Estimated by a model fitted to DFT

GeTe(100) [Fm-3m]/BaCu2O2(001) [I41/amd] interface
functional: surrogate r²SCAN+rVV10
work of separation W_sep: 0.93 J/m²

P4/mmm TiAlN2(110) [rock salt (100)] on P63/mmc NbSe2(0001)
functional: surrogate r²SCAN+rVV10
work of separation W_sep: 1.55 J/m²

NdB6(111) [Pm-3m]/Ca2Si(100) [Pnma] interface
functional: surrogate r²SCAN+rVV10
remark: this method failed a lab check: work of separation
work of separation W_sep: 1.01 J/m²

MgCu2(111) [Fd-3m]/In(101) [I4/mmm] interface
functional: surrogate r²SCAN+rVV10
work of separation W_sep: 2.03 J/m²

Pnma NiSi(001) on Pna21 ZnGeN2(100)
functional: surrogate r²SCAN+rVV10
remark: this method failed a lab check: work of separation
work of separation W_sep: 3.42 J/m²

Sr2GeSe4(010) [Ama2]/ZrS3(001) [P21/m] interface
functional: surrogate r²SCAN+rVV10
work of separation W_sep: 0.32 J/m²

TiSe(10-10) [P63/mmc]/TiAlN2(110) [P4/mmm] [rock salt (100)] interface
functional: surrogate r²SCAN+rVV10
work of separation W_sep: 0.67 J/m²

ZrO2(111) (baddeleyite structure)–Pb(001) interface
functional: surrogate r²SCAN+rVV10
remark: this method failed a lab check: a work of adhesion's change between two substrates
work of separation W_sep: 0.42 J/m²

MnIr(101) [P4/mmm]/Mo(100) [Im-3m] interface
functional: surrogate r²SCAN+rVV10
work of separation W_sep: 4.46 J/m²

I4/mmm NbPd3(112) on P4/mbm Hf3Ge2(110)
functional: surrogate r²SCAN+rVV10
work of separation W_sep: 4.08 J/m²

MnAs(10-10) [P63/mmc]/AgYTe2(101) [P-421m] interface
functional: surrogate r²SCAN+rVV10
remark: this method failed a lab check: work of separation
work of separation W_sep: 0.7 J/m²

Fm-3m Ag(111) on P63/mmc Hf3Al3C5(0001)
functional: surrogate r²SCAN+rVV10
work of separation W_sep: 2.65 J/m²